The following values are all machine-learning estimates of the named functional's results, rather than calculations or measurements. Some random noise has been added.

For SiGe, ordered as zinc blende (the real alloy is random) with Pt on the Ge sublattice sitting right next to interstitial Ni, the binding energy (energy released when two neutral defects form a neutral pair) at the ML-estimated HSE06 level of theory is 1.44 eV.
For the first-neighbour pair formed by interstitial N and one Ru atom in an interstitial position in Ge, ML-estimated HSE06 gives the binding energy (cost of moving the two defects far apart, all species neutral) as 1.9 eV.
In this work, the capture energy (drop in energy on adding one neutral interstitial to the neutral cluster) for the complex formed when Au at an interstitial site joins a monovacancy with one Te substituted in its first shell in Si (Fd-3m) at the ML-estimated HSE06 level is 4.98 eV.
For a system consisting of a monovacancy with three Bi and one N substituted in its first shell in Ge (Fd-3m), the ML-estimated HSE06 total association energy (energy released when the vacancy and all dopants come together, all species neutral) is 6.46 eV.
When the vacancy-centred Al3SV cluster in germanium is treated with ML-estimated HSE06, the total neutral-cluster binding energy is about 3.4 eV.
For the defect-pair binding energy for one Sc atom in place of a host Si atom directly beside Cr at an interstitial site in SiGe (remark: all defects neutral), the ML-estimated HSE06 value is 1.7 eV.
ML-estimated HSE06 puts the association energy (energy released on pairing, with all species neutral) for a complex of the Bi_Si substitutional defect and a single Si vacancy at nearest-neighbour separation in SiGe (F-43m) at 1.9 eV.
Based on ML-estimated HSE06, the total binding energy (neutral cluster relative to all its separate neutral parts, positive if bound) for a monovacancy with one Se and three N substituted in its first shell in Ge (Fd-3m) is estimated at 7.8 eV.
For a complex of one vacancy and three Sn and one Mg on adjoining lattice sites in silicon, we find the ML-estimated HSE06 full dissociation energy (cost of separating the cluster into a vacancy and individual dopants, all neutral) to be 4.3 eV.
The table lists the ML-estimated HSE06 defect binding energy (pair and separate parts all uncharged, positive means bound) for the In-on-Si substitution adjacent to the C-on-Ge substitution in SiGe as 0.7 eV.
In ML-estimated HSE06, the complex binding energy (sum of the two neutral formation energies minus that of the neutral pair) associated with the Ti_i defect adjacent to P at a site normally held by Si in silicon is about 0.8 eV.
The ML-estimated HSE06 defect-pair binding energy for the nearest-neighbour pair of Ni at a site normally held by Ge and the N-on-Ge substitution in SiGe (F-43m) (remark: all defects neutral) is 1.51 eV.
The entry for one W atom in place of a host Ge atom directly beside the Br_Si substitutional defect in SiGe, ordered as zinc blende (the real alloy is random) records the ML-estimated HSE06 pair stabilization energy (energy saved by combining two neutral defects into a neutral complex) as about 1.4 eV.
The ML-estimated HSE06 value of the interstitial-to-cluster binding energy for an extra vanadium atom between lattice sites attached to a vacancy with two Ga on neighbouring lattice sites in Ge (remark: all defects neutral) is about 2.3 eV.
We report the ML-estimated HSE06 defect binding energy (pair and separate parts all uncharged, positive means bound) for the 1NN complex of one Ti atom in place of a host Ge atom with a single Zn interstitial in germanium as 1.3 eV.
ML-estimated HSE06 puts the trapping energy (energy released when the neutral cluster binds one more neutral interstitial) for an interstitial B atom bound to the vacancy-centred P2V cluster in silicon at about 5.44 eV.
The entry for one Sn atom in place of a host Si atom paired with the Sb_Si substitutional defect at nearest-neighbour distance in SiGe records the ML-estimated HSE06 binding energy (energy released when two neutral defects form a neutral pair) as about 0.4 eV.
We report the ML-estimated HSE06 pair dissociation energy (energy needed to split the neutral pair into isolated neutral defects) for the Cd_Si substitutional defect as a nearest neighbour of substitutional Sr on the Si site in silicon as 1.8 eV.
